Source of all values: a machine-learned model estimating the named method's output, not calculations or measurements. Some random noise has been added.

Q: What is the estimated HSE06 pairing energy (isolated neutral defects minus neutral pair, positive if bound) for Si at a site normally held by Se in the first coordination shell of the La-on-Zn substitution in ZnSe (F-43m)? A: 1.79 eV.
The estimated HSE06 functional places the binding energy (drop in energy from two distant neutral defects to one neutral pair) for Sb substituting for O and one P atom in place of a host O atom in adjacent positions in the crystalline InGaZnO4, with Ga and Zn ordered in rows lattice at 0.9 eV.
According to estimated HSE06, the neutral-pair binding energy (positive when the pair is more stable than its separate neutral parts) for interstitial S with Cu at a site normally held by Ti as its nearest neighbour in anatase TiO2 equals 2.4 eV.
If estimated HSE06 is used for an empty W lattice site directly beside substitutional Fe on the W site in bulk 2H-WSe2, the resulting defect binding energy (pair and separate parts all uncharged, positive means bound) is about 0.1 eV.
Question: For the P-on-Zn substitution paired with a single Na interstitial at nearest-neighbour distance in zinc-blende ZnTe, what is the neutral-state binding energy in estimated HSE06? Answer: 1.47 eV.
Property: pairing energy (isolated neutral defects minus neutral pair, positive if bound); system: bulk 2H-WS2 containing an extra Mn atom between lattice sites and a single Br atom replacing S as nearest neighbours; estimated HSE06 value: 0.4 eV.
The short answer is that the estimated HSE06 binding energy (energy released when two neutral defects form a neutral pair) for one Ti atom adsorbed on the sheet immediately neighbouring the V_Te defect in monolayer MoTe2 is 2.0 eV.
Method: estimated HSE06; property: pair binding energy (neutral charge states, negative if unbound); structure: a defect pair in Cu2O with interstitial S next to one H atom in place of a host O atom; value: 1.7 eV.
The estimated HSE06 functional places the binding energy for one Mo atom in an interstitial position with interstitial H as its nearest neighbour in SnO2 (P42/mnm) (remark: all defects neutral) at about -0.1 eV.
Based on estimated HSE06, the defect-pair binding energy for O substituting for Se paired with Ti at a site normally held by W at nearest-neighbour distance in WSe2 (P63/mmc) (remark: all defects neutral) is estimated at about 0.5 eV.
Based on estimated HSE06, the association energy (energy released on pairing, with all species neutral) for the Cu interstitial and Sb occupying one O site in adjacent positions in the rutile GeO2 lattice is estimated at 0.9 eV.
For a pair of adjacent defects in bixbyite Y2O3 comprising interstitial Na and a single Ag interstitial, the pairing energy (isolated neutral defects minus neutral pair, positive if bound) at the estimated HSE06 level of theory is 0.7 eV.
Modelling the nearest-neighbour configuration of interstitial Na and the Na_i defect in wurtzite BeO with estimated HSE06, one finds that the binding energy (drop in energy from two distant neutral defects to one neutral pair) is 2.3 eV.
For reference, the estimated HSE06 binding energy (separated minus paired, all defects neutral) for the Ru-on-Cd substitution and the Te vacancy on neighbouring sites in zinc-blende CdTe is 0.68 eV.
Method: estimated HSE06; property: neutral-pair binding energy; structure: the nearest-neighbour pair of a single Zr interstitial and a single B atom replacing Mo in bulk 2H-MoS2; value: 3.6 eV.
We consider N substituting for O in the first coordination shell of the Al interstitial in anatase TiO2, for which the estimated HSE06 neutral-state binding energy is 3.25 eV.
The binding energy (cost of moving the two defects far apart, all species neutral) for a single Hf adatom in the first coordination shell of one Zn atom adsorbed on the sheet in monolayer WSe2, according to estimated HSE06, is 0.86 eV.
